# Predictions of a model fitted to DFT for materials that may not exist (not simulated directly)

| compound | symmetry | case | functional | work function φ [eV] |
|---|---|---|---|---|
| Sc2InSi2 | P4/mbm | (210) surface | ML-r2SCAN | 4.11 |